BiIn₃Cl₂O₄ (space group Fmmm, #69) | ML-G0W0 with spin-orbit coupling | predicted band gap 2.10 eV
Zn3SnHg2Te4S2 (space group P1) | ML-DD-r2SCANH with spin-orbit coupling | predicted band gap 1.01 eV
Ag₅KBr₆ (space group C2/m, #12) | ML-HSE06 | predicted band gap 2.39 eV
RbNa2NbO4 (space group P21/m) | ML-HSE06 | predicted band gap 5.66 eV